Estimates for ideal, clean interfaces

We ran ML-predicted r2SCAN+rVV10 on tetragonal CoSn2(100) deposited on orthorhombic PdGe(111) and found that its work of separation per unit area is 2.04 J/m^2.
When cubic LaPb3(110) deposited on cubic RbBr(100) is calculated with ML-predicted r2SCAN+rVV10 (remark: this method failed a lab check: work of separation), the work of separation per unit area is 0.4 J/m^2.
When cubic TaC(100) deposited on tetragonal HfO2(001) is calculated with ML-predicted r2SCAN+rVV10 (remark: this method failed a lab check: work of separation), the work of separation per unit area is 1.8 J/m^2.
When tetragonal NbP(103) deposited on C49 ZrSi2(021) is calculated with ML-predicted r2SCAN+rVV10, the work of separation per unit area is 2.16 J/m^2.
We ran ML-predicted r2SCAN+rVV10 on CuZn(110) on SnO2(100) (rutile structure) (remark: this method failed a lab check: a work of adhesion's change between two substrates) and found that its interface separation energy is 1.22 J/m^2.
When orthorhombic ZrTe5(010) deposited on fcc Rh(100) is calculated with ML-predicted r2SCAN+rVV10, the work of separation per unit area is 1.91 J/m^2.
When tetragonal Nb4N5(100) deposited on hexagonal Co(10-10) is calculated with ML-predicted r2SCAN+rVV10, the work of separation per unit area is 2.49 J/m^2.
We ran ML-predicted r2SCAN+rVV10 on ε-GaSe(0001) deposited on orthorhombic YCuS2(100) and found that its work of separation per unit area is 0.26 J/m^2.
When orthorhombic RuSb2(110) deposited on c-BN(110) is calculated with ML-predicted r2SCAN+rVV10, the work of separation per unit area is 0.51 J/m^2.
When I4/mmm Hf3Te2(001) on Fd-3m LiZn(111) is calculated with ML-predicted r2SCAN+rVV10, the work of separation per unit area is 0.68 J/m^2.
When cubic Mg2Ge(110) deposited on rhombohedral ScCl3(0001) is calculated with ML-predicted r2SCAN+rVV10, the work of separation per unit area is 0.18 J/m^2.
When rock-salt LiI(110) deposited on cubic Ag3PO4(110) is calculated with ML-predicted r2SCAN+rVV10, the work of separation per unit area is 0.72 J/m^2.
When C49 ZrSi2(021) deposited on rhombohedral Sb2TeSe2(0001) is calculated with ML-predicted r2SCAN+rVV10 (remark: this method failed a lab check: work of separation), the work of separation per unit area is 0.48 J/m^2.
We ran ML-predicted r2SCAN+rVV10 on tetragonal CoGa3(001) deposited on fcc Au(111) and found that its work of separation per unit area is 2.59 J/m^2.
When Fm-3m KF(100) on F-43m NbRuSb(100) is calculated with ML-predicted r2SCAN+rVV10, the work of separation per unit area is 0.5 J/m^2.
When orthorhombic Cu3Sn(001) deposited on tetragonal SnO(001) is calculated with ML-predicted r2SCAN+rVV10 (remark: this method failed a lab check: work of separation), the work of separation per unit area is 0.44 J/m^2.
We ran ML-predicted r2SCAN+rVV10 on tetragonal Zr3Te(100) deposited on hexagonal Hf(10-11) and found that its work of separation per unit area is 2.95 J/m^2.
We ran ML-predicted r2SCAN+rVV10 on tetragonal TiAl3(112) deposited on tetragonal Na2HgO2(001) (remark: this method failed a lab check: work of separation) and found that its work of separation per unit area is 0.93 J/m^2.
When I-42m Zr3GeO8(001) on Fm-3m PrN(100) is calculated with ML-predicted r2SCAN+rVV10, the work of separation per unit area is 1.84 J/m^2.
We ran ML-predicted r2SCAN+rVV10 on hexagonal CuScO2(10-10) deposited on antifluorite Na2O(110) and found that its work of separation per unit area is 1.05 J/m^2.
When hexagonal MnAs(10-10) deposited on hexagonal PdTe(0001) is calculated with ML-predicted r2SCAN+rVV10, the work of separation per unit area is 1.49 J/m^2.
When orthorhombic ScGe(001) deposited on hexagonal CuS(0001) is calculated with ML-predicted r2SCAN+rVV10, the work of separation per unit area is 1.78 J/m^2.
When tetragonal Mn2Au(110) deposited on rock-salt TmN(100) is calculated with ML-predicted r2SCAN+rVV10 (remark: this method failed a lab check: work of separation), the work of separation per unit area is 1.77 J/m^2.
When β′-TaRu(111) deposited on B2 PrMg(110) is calculated with ML-predicted r2SCAN+rVV10, the work of separation per unit area is 3.34 J/m^2.